Estimated by a model fitted to DFT

β-SiC, Cl on the C sublattice adjacent to Cu at a site normally held by Si by ML-estimated HSE06 -> association energy for Cl_C(+3) + Cu_Si(-2) → Cl_C–Cu_Si(+1) 3.98 eV